Crystal  Space group  Method  Result
MgSi(BO3)2  R-3  ML-r²SCAN+U shifted to the HSE06 gap  Abbe number 88
Rb3Pt7  Cmmm  ML-r2SCAN  best-axis ρλ 12.7 ×10⁻¹⁶ Ω m²